Estimates from a network trained on simulations for materials that may not exist.

With ML-DFT-r2SCAN, we obtain for 65SiO2–27ZnO–8SrO glass (mol%) (remark: a learned potential made the glass) an εs of 6.36. Calculations on 36.1Ta2O5–39.5GeO2–12.2SiO2–12.2ZrO2 glass (mol%) with ML-DFT-r2SCAN (remark: a learned potential made the glass) yield an εs of 12.5. Calculations on 46.5In2O3-45SnO2-8.5Ga2O3 glass (mol%) with ML-DFT-r2SCAN (remark: a learned potential made the glass) yield an εs of 15.4. Calculations on 51.2HfO2–32.6ZrO2–8.7Ta2O5–7.6La2O3 glass (mol%) with ML-DFT-r2SCAN (remark: a learned potential made the glass) yield an εs of 21.3.